Estimates for ideal, clean interfaces

1. W(110) on YSi(010) (CrB structure): ML-estimated r2SCAN+rVV10 (remark: this method has passed no lab check, and failed one on pairs that react) interfacial cleavage energy 2.66 J m-2
2. film of cubic HfC(100) on TiSi₂(001) [Fddd]: ML-estimated r2SCAN+rVV10 work of separation (WoS) 2.35 J m-2
3. film of tetragonal Hf₂Si(001) on cubic RuAl(110): ML-estimated r2SCAN+rVV10 work of separation (WoS) 4.57 J m-2
4. Cmcm SrSn(010) on P-31m SrSb2O6(11-20): ML-estimated r2SCAN+rVV10 (remark: this method failed a lab check: work of separation) work of separation (WoS) 1.67 J m-2
5. film of cubic Nb₃Au(110) on orthorhombic V₃B₄(001): ML-estimated r2SCAN+rVV10 work of separation (WoS) 5.16 J m-2
6. film of cubic LaRu₂(110) on hexagonal Ti₂AlN(0001): ML-estimated r2SCAN+rVV10 work of separation (WoS) 4.5 J m-2
7. film of tetragonal Sr₂ZnN₂(001) on cubic K₂Se(111): ML-estimated r2SCAN+rVV10 work of separation (WoS) 0.35 J m-2
8. film of trigonal Ta₂N(101̄0) on hexagonal YSi₂(101̄0): ML-estimated r2SCAN+rVV10 work of separation (WoS) 3.02 J m-2